# Output of a DFT surrogate for known or invented materials

amorphous Ta49Co32Ba19 oxide was studied in ML-r2SCAN+rVV10 (remark: a learned potential made the glass), where its E equals 75 GPa.